Surrogate-model predictions

wurtzite AlN, As on N's site next to Ca on Al's site by ML-predicted HSE06 (remark: shallow levels aren't counted) -> +4/+3 ionization level above the VBM 0.5 eV